Approximate values: calculated results with some random noise added.

The hole barrier from the lower sheet into the upper obtained with approximate r2SCAN+rVV10 with HSE06 band edges for a bilayer with BiBrTe on top of MoS$_{2}$ (remark: this method failed a lab check: barrier for holes) is about -0.54 eV.
Q: What is the approximate r²SCAN segregation energy (from the interior of Si0.25Ge0.75) for gallium replacing germanium or silicon at the interface between the Ge layer and the Si$_{0.25}$Ge$_{0.75}$(001) substrate (0.79×10¹⁴ per cm²) (remark: the alloy is an ordered stand-in)? A: about -0.1 eV.
Estimated electron barrier for La$_{0.8}$Y$_{0.2}$O$_{1.09}$N$_{0.27}$/InAs (remark: a learned potential made the glass; this method failed its lab check) (approximate r2SCAN with hybrid band edges): about 2.34 eV.
Applied to Ge$_{0.8}$Mg$_{0.2}$O$_{1.8}$/GaN (remark: a learned potential made the glass; this method failed a lab check: barrier for electrons), approximate r2SCAN with hybrid band edges gives the electron barrier as 1.1 eV.
Result for the Ac$_{2}$O$_{3}$(01$\bar{1}$1)/YCuS$_{2}$(101) heterojunction, approximate r2SCAN+rVV10 with HSE06 band edges level, valence offset (film less substrate): -0.5 eV.
System: the Zn–vacancy pair moving on the Ir sublattice in fcc Ir; functional: approximate r²SCAN; activation energy of diffusion: about 3.83 eV.
The predicted segregation energy (from the interior of In0.5Al0.5As) for In$_{0.5}$Al$_{0.5}$As on (001) In$_{0.5}$Ga$_{0.5}$As with Sb substitution for As at the interface (1.44×10¹⁴ per cm²), using approximate HSE06, is -0.1 eV.
For a system consisting of the Se-for-Si substitution at plane 2, site 1 (4-fold coordinated by Si) in a-Ti$_{0.50}$Si$_{0.50}$-on-Si contact sample 23, the approximate r2SCAN (VASP, relaxed) shift of the electron barrier is -0.40 eV.
The approximate r²SCAN functional places the segregation energy (from the interior of GaAs) for Cd in place of Ga or In at the interface of In0.5Ga0.5P on GaAs(001) (0.78×10¹⁴ per cm²) at about -0.16 eV.
For a system consisting of Be incorporated on Al or Ga sites at the Al$_{0.25}$Ga$_{0.75}$As/GaAs(001) heterojunction interface (1.56×10¹⁴ per cm²), the approximate HSE06 partition energy (inside Al0.25Ga0.75As less inside GaAs) is about -0.06 eV.
The valence offset (film less substrate) obtained with approximate r2SCAN+rVV10 with HSE06 band edges for the BP(110)/KNiF$_{3}$(110) heterojunction is 3.36 eV.
Next is the junction between GaAs$_{0.5}$P$_{0.5}$ and AlAs grown on GaAs(001), where approximate HSE06+SOC puts the electron barrier from the first layer into the second at -0.33 eV.
In the approximate HSE06+SOC description of the As-for-Si substitution at plane 5, site 1 (4-fold coordinated by Si) in a-Pt$_{0.50}$Si$_{0.50}$-on-Si contact sample 3, the segregation energy from the bulk is about -0.6 eV.
This section concerns Ge in place of Ga or In at the interface of In0.25Ga0.75As on GaAs(001) (1.56×10¹⁴ per cm²), whose segregation energy (from the interior of GaAs) in approximate r²SCAN is -0.10 eV.
The approximate r²SCAN result for the valence band offset (AlAs less GaAs) of the AlAs/GaAs(001) heterojunction is about -0.5 eV.
The value we adopt for the approximate HSE06+SOC shift of the electron barrier of As substituting for Si in atomic plane 3 of the interface between amorphous Ti$_{0.50}$(Si,Ge)0.50 and Si$_{0.5}$Ge$_{0.5}$ (site 1, coordinated by 2 Ge and 2 Si, sample 6) is -0.65 eV.
